| Crystal | Space group | System | Functional | Remark | Result |
|---|---|---|---|---|---|
| nickel monoaluminide (110) coating on tungsten trioxide (010) | - | - | ML-r2SCAN+rVV10 with HSE06 band edges | - | Schottky barrier Φn -0.10 eV |
| film of ditungsten boride on cadmium selenide (10-10) | - | - | ML-r2SCAN with HSE06 band edges | this method failed a lab check | Schottky barrier Φn -0.26 eV |
| triclinic SbPS4 | P-1, #2 | point defect N(S) | ML-hybrid DFT (HSE06) | further charges may be stable | (0/1-) charge transition level above the VBM 0.49 eV |
| Li5TaOF7 | Pm | - | ML-DFT (r2SCAN) | without LO-TO splitting | ω_max(Γ) 746 cm-1 |